Surrogate-model predictions

## V$_2$AlC(0001) [P6$_3$/mmc]/Sb$_2$Te(0001) [P$\bar{3}$m1]
ML-predicted r2SCAN+rVV10 results
work of separation: 2.14 J/m²

## HoTe(100) [Fm$\bar{3}$m]/TmNiSb(110) [F$\bar{4}$3m]
ML-predicted r2SCAN+rVV10 results
remark: this method failed a lab check: work of separation
work of separation: 1.43 J/m²

## TiSe(10$\bar{1}$0) [P6$_3$/mmc]/ZrRh$_3$(100) [Pm$\bar{3}$m]
ML-predicted r2SCAN+rVV10 results
work of separation: 3.01 J/m²

## PtCoO$_2$(11$\bar{2}$0) [R$\bar{3}$m]/Pd(100) [Fm$\bar{3}$m]
ML-predicted r2SCAN+rVV10 results
work of separation: 2.58 J/m²

## As$_2$O$_5$(100) [P2$_1$2$_1$2$_1$]/LiH(100) [Fm$\bar{3}$m]
ML-predicted r2SCAN+rVV10 results
work of separation: 1.75 J/m²

## Zr(0001) on WSi2(001) (molybdenum disilicide structure)
ML-predicted r2SCAN+rVV10 results
remark: this method has passed no lab check, and failed one on pairs that react
work of separation: 4.28 J/m²

## Be(0001) [P6$_3$/mmc]/NbRuSb(110) [F$\bar{4}$3m]
ML-predicted r2SCAN+rVV10 results
remark: this method failed a lab check: work of separation
work of separation: 2.87 J/m²

## Au(111) [Fm$\bar{3}$m]/Li$_2$PdO$_2$(001) [Immm]
ML-predicted r2SCAN+rVV10 results
remark: this method failed a lab check: work of separation
work of separation: 0.68 J/m²

## Fm-3m La(100) on Pm-3m ZrIr3(100)
ML-predicted r2SCAN+rVV10 results
work of separation: 4.39 J/m²

## Fd-3m YNi2(100) on P42/mnm TaO2(100)
ML-predicted r2SCAN+rVV10 results
work of separation: 2.48 J/m²

## NdTe(100) [Fm$\bar{3}$m]/GaN(100) [F$\bar{4}$3m]
ML-predicted r2SCAN+rVV10 results
remark: this method failed a lab check: work of separation
work of separation: 2.75 J/m²

## Ta$_2$Si(211) [I4/mcm]/Pt(100) [Fm$\bar{3}$m]
ML-predicted r2SCAN+rVV10 results
work of separation: 5.63 J/m²

## ScAl$_3$(110) [Pm$\bar{3}$m]/Cr$_5$B$_3$(101) [I4/mcm]
ML-predicted r2SCAN+rVV10 results
work of separation: 3.88 J/m²

## Fm-3m Pd(110) on Fm-3m Tl2PtCl6(110)
ML-predicted r2SCAN+rVV10 results
remark: this method failed a lab check: work of separation
work of separation: 1.02 J/m²

## Co(10$\bar{1}$0) [P6$_3$/mmc]/TaS$_2$(0001) [P6$_3$/mmc]
ML-predicted r2SCAN+rVV10 results
work of separation: 1.69 J/m²

## I4/mmm BaO2(001) on Ibam SiSe2(010)
ML-predicted r2SCAN+rVV10 results
work of separation: 0.26 J/m²

## ZrB$_2$(10$\bar{1}$1) [P6/mmm]/ZnAs(010) [Pbca]
ML-predicted r2SCAN+rVV10 results
remark: this method failed a lab check: work of separation
work of separation: 1.91 J/m²

## Hf$_2$Te(100) [C2/m]/CaAg(010) [Cmcm]
ML-predicted r2SCAN+rVV10 results
work of separation: 1.26 J/m²

## YGe$_3$(010) [Cmcm]/NaCl(100) [Fm$\bar{3}$m]
ML-predicted r2SCAN+rVV10 results
remark: this method failed a lab check: work of separation
work of separation: 0.85 J/m²

## AlF$_3$(0001) [R$\bar{3}$c]/AlPO$_4$(0001) [P3$_1$21]
ML-predicted r2SCAN+rVV10 results
work of separation: 2.97 J/m²

## NbSe$_2$(0001) [P6$_3$/mmc]/BaZrN$_2$(001) [P4/nmm]
ML-predicted r2SCAN+rVV10 results
remark: this method failed a lab check: work of separation
work of separation: 0.92 J/m²

## Gd$_2$BiO$_2$(001) [I4/mmm]/MgTe(11$\bar{2}$0) [P6$_3$mc]
ML-predicted r2SCAN+rVV10 results
remark: this method failed a lab check: work of separation
work of separation: 1.15 J/m²

## Fm-3m Al(111) on P3112 V6C5(0001)
ML-predicted r2SCAN+rVV10 results
work of separation: 4.07 J/m²

## ScGe$_2$(010) [Cmcm]/Cu$_3$Sn(001) [Pmmn]
ML-predicted r2SCAN+rVV10 results
work of separation: 1.91 J/m²